Output of a DFT surrogate for real and hypothetical materials (not simulated directly):

[ML-r2SCAN] ReNa2N3 (space group Cmcm): estimated direct band gap with SOC = 0.90 eV
[ML-r2SCAN+U+rVV10 shifted to the HSE06 gap] RbMnCsBr4 (space group P21/m): reciprocal dispersive power = 33.2
[ML-r2SCAN] IrSrGe2 (space group Cmcm): interband imaginary permittivity ε″ at 1.25 eV = 19.2
[ML-HSE06] Pb15GeS17 (space group P-1): birefringence Δn = 0.072
[ML-r2SCAN] Nb2TlSr3S9 (space group P-3m1): elastic stiffness C11 = 99 GPa
[ML-r2SCAN] In4AuPt3Ba2 (space group P-4m2): R(633 nm) = 64.9 %
[ML-r2SCAN] Mn4CrMo (space group C2/m): interband imaginary permittivity ε″ at 2 eV = 25.8
[ML-r2SCAN] KZn2ScO3Br2 (space group R32): highest shear-mode piezoelectric charge coefficient = 6.9 pC/N
[ML-r2SCAN shifted to the HSE06 gap] ScNa7Se6 (space group Pna21): long-wavelength birefringence = 0.062
[ML-r2SCAN] W3Ta2Si (space group P63/mmc): R(450 nm) = 54.9 %
[ML-r2SCAN+rVV10] Fm-3m SrS (100) on top of R-3m KPrS2 (10-14): interfacial dipole shift = -0.23 eV
[ML-r2SCAN+rVV10] P4/nmm SnO (001) on top of P4mm BaTiO3 (100): shortest nearest-neighbor distance across the interface = 3.00 Å